| Formula | Symmetry | System | Method | Result |
|---|---|---|---|---|
| SrRh₂P₄O₁₄ | No. 2 | - | ML-DFT-r2SCAN | static dielectric constant ε_0 7.7 |
| Pm-3m Na₃OCl (110)/Fm-3m ZrO₂ (110) interface | - | - | ML-r2SCAN+rVV10 with HSE06 band edges | valence band lineup (film measured from the substrate) 0.14 eV |
| Zr15Zn14In3Au6 | P63/m | - | ML-DFT-r2SCAN | incompressibility 118 GPa |
| MgV2 | P63/mmc | - | ML-DFT-r2SCAN | rigidity modulus 35.8 GPa |
| MoCdTe₂(010) slab | No. 66 | - | ML-DFT-r2SCAN | vacuum work function 4.30 eV |
| PtC | P3 | (0001) surface | an ML model of the study of adsorption in HSE06+D4 (starting from r2SCAN+rVV10's structures) | E_ads of CO (HSE06+D4) -1.55 eV |
| Li2Mg2Ga2PN3 | P21/c | - | ML-DFT-r2SCAN | electron effective mass 0.269 mₑ |
| BiNdLi₂S₄ | No. 5 | - | ML-r2SCAN+rVV10 | electron effective mass 0.45 mₑ |